Estimates, from a fitted model

For each compound: ML-estimated band gap [eV]; ML-estimated volume per atom [Å³]
CuGa₀.₇Cr₀.₃O₂ | 2.73, 11.21
Cu₁.₈Mn₀.₂ZnSnS₄ | 1.56, 20.2
AgGa₀.₇₅Co₀.₂₅O₂ | 2.19, 12.08
Tl7Ga6Se13 | 1.52, 26.5
Y₄Se₃O₄ | 1.86, 18.01
Mn1.98Mg0.02As2O7 | 3.76, 12.65
In₀.₅₃Ga₀.₃₇Al₀.₁Sb₀.₃N₀.₇ | 0.75, 17.73
Nd2Zn3Te15Ga3In3 | 1.11, 31.3
TiClO₀.₆Se₀.₄ | 1.67, 19.54
Ba₂TbBiO₆ | 2.66, 15.93
Tl₁.₆Na₀.₄TeS₃ | 1.73, 27.1
K₃As₀.₉₂P₀.₀₈O₄ | 4.89, 17.48
Sr₈Al₂IrO₁₄ | 1.20, 14.03
CaLi₂SiS₄ | 4.31, 19.32
CsAg2Te0.99Se0.01S6 | 2.05, 26.3
RuSi0.75Ge0.25 | 0.23, 13.16
Tl₆Co(TeO₅)₂ | 2.22, 16.94
MgGeP₂ | 2.08, 21.9
Al₀.₉₅Ga₀.₀₅As₀.₈Sb₀.₂ | 1.77, 23.9
TlSi₅Te₈ | 1.30, 31.1
NiI₁.₆Cl₀.₄ | 2.17, 28.0
Rb0.25Cs0.75Ag5Te3 | 0.67, 27.5
Cs2LaAg3Se4 | 1.97, 29.5
AlSb₀.₁₃As₀.₈₇ | 1.86, 23.4
LiAu3F10 | 2.91, 13.75
Li₂GeTe₀.₉₂W₀.₀₈O₆ [No. 146] | 4.30, 10.33
Ba₆Al₄Fe₁₄S₃₃ [No. 2] | 0.81, 21.7
Na3PrBi2 | 0.16, 29.4
CsLaZn0.94Co0.06Te3 | 1.83, 38.0
Mn(AsSe₂)₂ | 1.12, 24.5
Na₄Be(SiSe₃)₂ | 3.06, 23.5
Si₀.₈Ge₀.₂C | 2.84, 10.63